Neural-network predictions for real and hypothetical materials:

| compound | symmetry | method | Debye temperature TD [K] |
|---|---|---|---|
| Ti2V3Mo6Rh6Au3 | #127 | ML-r2SCAN meta-GGA | 364 |
| Mg4Zr8Pd3Pt3 | #8 | ML-r2SCAN meta-GGA | 277 |
| H22C22SBrN5O5 | #15 | ML-r2SCAN+rVV10 | 288 |
| NiCrTe2 | #14 | ML-r2SCAN+rVV10 | 199 |
| DyNi2Si2 | I4/mmm | ML-r2SCAN meta-GGA | 436 |
| Ba7Li2Cu14Te15 | #30 | ML-r2SCAN meta-GGA | 225 |
| BaAu2In2 | #62 | ML-r2SCAN meta-GGA | 153 |
| LaTmFe2Si2Pt | P-62m | ML-r2SCAN meta-GGA | 294 |
| Ba2MnScSe5 | #35 | ML-r2SCAN+rVV10 | 211 |
| Pb3InF9 | #9 | ML-r2SCAN+U | 215 |
| ZrMnSn5 | #123 | ML-r2SCAN meta-GGA | 195 |
| BaSc6Ge6 | #5 | ML-r2SCAN meta-GGA | 365 |
| C7H20IO2PSi2 | #2 | ML-r2SCAN+rVV10 | 232 |
| ordered Mg2ZnIn0.5Al0.5 | #166 | ML-r2SCAN meta-GGA | 294 |
| YGaSe3 | #36 | ML-r2SCAN+rVV10 | 199 |
| Ir4PtB5 | #123 | ML-r2SCAN meta-GGA | 404 |
| ScMnIrIn | I-4m2 | ML-r2SCAN meta-GGA | 302 |
| Sc2SiS | #123 | ML-r2SCAN meta-GGA | 518 |
| HgCo3F8 | #21 | ML-r2SCAN+U | 234 |
| Sr3FeMoO7 | #107 | ML-r2SCAN+U | 498 |
| Ca4SiP4 | #198 | ML-r2SCAN+rVV10 | 433 |
| Ho2Pb3B4 | #64 | ML-r2SCAN meta-GGA | 230 |
| C16H12S | #2 | ML-r2SCAN+rVV10 | 289 |
| Ni2ReSm | #194 | ML-r2SCAN meta-GGA | 289 |
| La2TeF4 | #166 | ML-r2SCAN meta-GGA | 325 |
| C2H14Pt2N2 | #14 | ML-r2SCAN+rVV10 | 239 |
| Ba2Ta2TeO10 | #61 | ML-r2SCAN meta-GGA | 357 |
| Sr3Pd7Ru2 | #166 | ML-r2SCAN meta-GGA | 263 |
| SmAsSe | Pnma | ML-r2SCAN+rVV10 | 310 |
| ZrSnMn2 | #139 | ML-r2SCAN meta-GGA | 336 |
| Ti3Pt4Al2 | #12 | ML-r2SCAN meta-GGA | 288 |
| La3Si2Fe7 | R-3m | ML-r2SCAN meta-GGA | 321 |